1. orthorhombic CaPtS2 (Fmm2): ML-r2SCAN+rVV10 pressure derivative of the band gap -56 meV/GPa
2. orthorhombic BaSrZnSeS2 (Cmcm): ML-r²SCAN pressure derivative of the band gap -22 meV/GPa